These calculated values have been blurred a little, so none is exact.

With exchange and correlation described by approximate HSE06, the binding energy for Cl_S⁺ + V_S⁻ → (Cl_S-V_S)⁰ (energy released on pairing) for a Cl substitutional on S complexed with a S vacancy (Cl_S–V_S) in molybdenite (MoS2) (P6_3/mmc) is about 0.5 eV.
Evaluating the binding energy for C_S⁻ + Re_W⁰ → (C_S-Re_W)⁻ (energy released on pairing) for a C substitutional on S complexed with a Re substitutional on W (C_S–Re_W) in 2H-WS2 (remark: the donor level of Re_W is probably too deep) with approximate HSE06 gives about 0.94 eV.
Using approximate HSE06, we find that the binding energy for Se_Si⁺ + Ni_i⁰ → (Se_Si-Ni_i)⁺ (energy released on pairing) for substitutional Se complexed with Ni in an interstitial position (Se_Si–Ni_i) in Si is -0.42 eV.
Going by approximate HSE06, the binding energy for Te_Si²⁺ + Zn_Si⁻ → (Te_Si-Zn_Si)⁺ (energy released on pairing) for substitutional Te complexed with substitutional Zn (Te_Si–Zn_Si) in Si should be about 1.37 eV.
With exchange and correlation described by approximate r²SCAN, the binding energy for Be_B⁻ + Si_B⁺ → (Be_B-Si_B)⁰ (energy released on pairing) for a Be substitutional on B complexed with a Si substitutional on B (Be_B–Si_B) in h-BN is 0.70 eV.
For a system consisting of a La substitutional on Zr complexed with a Mg substitutional on Hf (La_Zr–Mg_Hf) in monoclinic ordered Hf0.5Zr0.5O2 (Pc, an ordered alloy) (remark: the host may rearrange around La_Zr–Mg_Hf(0); the host may rearrange around Mg_Hf(+1); a lower state of Mg_Hf(+1) may be missing), the approximate HSE06 binding energy for La_Zr⁻ + Mg_Hf⁺ → (La_Zr-Mg_Hf)⁰ (energy released on pairing) is 1.27 eV.
We report the approximate PBE0 binding energy for Ba_Hf²⁻ + Ba_Hf⁰ → (Ba_Hf-Ba_Hf)²⁻ (energy released on pairing) for a Ba substitutional on Hf complexed with a Ba substitutional on Hf (Ba_Hf–Ba_Hf) in monoclinic HfO2 (remark: Ba_Hf–Ba_Hf(-2) has rearranged away from the named sites; the host may rearrange around Ba_Hf(0)) as 1.1 eV.
What does approximate HSE06 give for the binding energy for Fermi energy at the valence band edge (energy released on pairing) of In on Zn's site next to a vacancy of Zn in wurtzite ZnO (P63mc)? -0.2 eV.
If you need the binding energy for Mg_Hf²⁻ + Si_Hf²⁻ → (Mg_Hf-Si_Hf)⁴⁻ (energy released on pairing) for a Mg substitutional on Hf complexed with a Si substitutional on Hf (Mg_Hf–Si_Hf) in orthorhombic HfO2 (Pca2_1) (remark: some electrons of Mg_Hf–Si_Hf(-4) may be the host's own; Mg_Hf–Si_Hf(-4) may not be converged), approximate r²SCAN gives about 0.13 eV.
This section concerns substitutional Ge complexed with substitutional N (Ge_Si–N_Si) in Si, whose binding energy for Ge_Si⁰ + N_Si⁺ → (Ge_Si-N_Si)⁺ (energy released on pairing) in approximate HSE06 is about -0.3 eV.
